Values estimated by a neural network for materials that may not exist (not simulated directly):

monoclinic AgGaSSe<sub>3</sub>Zn<sub>2</sub> in Cm, carriers: holes by ML-HSE06 with spin-orbit coupling where it matters, averaged at 300 K, over all directions => mean hole mass in HSE06 0.7 mₑ
monoclinic Be<sub>3</sub>K<sub>3</sub>NpPoTe<sub>6</sub> in P2<sub>1</sub>/m by ML-r²SCAN+rVV10 => hole mass 0.8 m_e
trigonal ordered Mg<sub>0.5</sub>Cd<sub>0.5</sub>Te in P3m1 by ML-r²SCAN+rVV10 => hole mass 0.9 m_e
tetragonal C<sub>11</sub>Cs<sub>3</sub>N<sub>11</sub>Ru<sub>3</sub> in I4 by ML-HSE06 with spin-orbit coupling where it matters, averaged at 300 K, over all directions => mean hole mass in HSE06 4 mₑ
RbNaBiCl6 in C2 by ML-r²SCAN+rVV10 => hole mass 22 m_e
Ga7O8 in P-1 by ML-r²SCAN+U => hole mass 1.9 m_e
monoclinic C<sub>8</sub>H<sub>18</sub>I<sub>4</sub>O<sub>4</sub> in P2<sub>1</sub>/c by ML-r²SCAN+rVV10 => hole mass 2.8 m_e
triclinic AgC<sub>7</sub>Cl<sub>8</sub>N<sub>3</sub>O<sub>4</sub> in P-1 by ML-r²SCAN+rVV10 => hole mass 8 m_e